Surrogate-model predictions

{"compound": "wurtzite GaN", "system": "Hf_Ga substitution beside carbon in place of one nitrogen atom", "method": "surrogate HSE06", "binding energy of the 0 complex [eV]": 0.5}